Crystal & Symmetry & Case & Functional & Remark & Result \\
\hline
amorphous 71ZrO$_{2}$·29BaO & - & - & ML-r²SCAN+rVV10 & a learned potential made the glass & density 5.32 g/cm³ \\
Be$_{2}$ZrSiP$_{4}$(1 0 0) surface & #82 & - & ML-r2SCAN & - & adsorption energy of O by r2SCAN -1.77 eV \\
Ba$_{2}$SiS$_{4}$ (barium thiosilicate) & #62 & - & ML-r²SCAN and r²SCAN+rVV10 & - & electronic permittivity 4.69 \\
Bi$_{3}$AuO$_{6}$ & #10 & - & ML-r²SCAN+U & - & bulk modulus 82 GPa \\
MgGeAs2 & I-42d & Tl on Mg's site & an ML model of the study of a defect (r²SCAN, against HSE06's band edges) & further charges may be stable & defect's formation energy in mid-gap, under the growth that favours it 0.51 eV \\
rutile-type RuO$_{2}$(100)/cubic BP(111)A stack, lattice match 2 & - & - & ML-r²SCAN+rVV10 & this method failed a lab check & work of separation 3.70 J/m² \\
Ca2Zn3Mg & Fmmm & - & ML-r2SCAN & - & energy of formation -0.21 eV/atom \\
monolayer phosphorene on RuO2(110) & - & - & ML-r²SCAN+rVV10 with HSE06 band edges & this method failed a lab check & electron barrier 0.35 eV \\
Al2GeO5 & Cmcm & - & ML-r2SCAN & without LO-TO splitting & top optical phonon 914 cm-1 \\
GeV$_{3}$O$_{9}$ & #90 & - & ML-HSE06 & - & estimated band gap 2.45 eV \\
Ca$_{2}$ScIn$_{2}$AlO$_{8}$ & #26 & - & ML-HSE06 & - & estimated band gap 4.43 eV \\
2L-CoSb$_{2}$O$_{3}$Br$_{2}$ & - & - & ML-r²SCAN+rVV10 & this method failed a lab check & work of separation 0.251 J/m² \\